Neural-network predictions for possibly hypothetical materials (not simulated directly).

ML-r2SCAN+rVV10 run on ML PtTe2 on an In(101) electrode finished: work of adhesion W_adh for rigid separation = 0.57 J m-2
an ML model of the study of a defect (r2SCAN, against HSE06's band edges) run on monoclinic ordered RuSe0.5S1.5 (space group P2_1), Ca_Ru (remark: further charges may be stable) finished: defect formation energy at mid-gap under the most favorable growth conditions = 3.06 eV
ML-r2SCAN+rVV10 run on tetragonal SrNd2Te4 (space group I-42d) finished: isotope-pure κ_ph at T = 300 K, averaged over directions (BTE, r2SCAN) = 1.00 W/mK
an ML model of a learned potential run on amorphous Mg0.58Si0.27Sc0.08Y0.07O0.672N0.448 finished: volumetric mass density = 3.20 g/cm^3
ML-HSE06 run on SrAl2H8 (space group C2/m), (201) surface, from the bulk band edges finished: IP = 7.17 eV
ML-HSE06 run on tetragonal Ca2PdPt3Sb4 (space group P-4m2) finished: predicted band gap E_g = 0.00 eV
ML-r2SCAN run on tetragonal LiCd2GaSe4 (space group I-42m) finished: high-frequency dielectric constant ε_∞ (r2SCAN) = 5.80
ML-r2SCAN run on orthorhombic SrMg3Br6F2 (010) surface (space group Cmm2), from the bulk band edges finished: IP = 7.48 eV
ML-r2SCAN on a learned potential's paths run on tetragonal Ba6NaP8Ru4 (space group P-4), Ru hopping between interstitial positions, path: the easiest finished: E_m = 1.13 eV
ML-HSE06 run on cubic Ag3(SeO4)F (space group P-43m) finished: optical permittivity ε_opt = 3.38
ML-r2SCAN and r2SCAN+rVV10 run on tetragonal Ba4In2Te2Se5 (space group P4/mbm) finished: static dielectric constant = 13.6
ML-r2SCAN+rVV10 run on amorphous 53.5Al2O3·42.5SiO2·3.9B2O3 (remark: a learned potential made the glass) finished: E = 118 GPa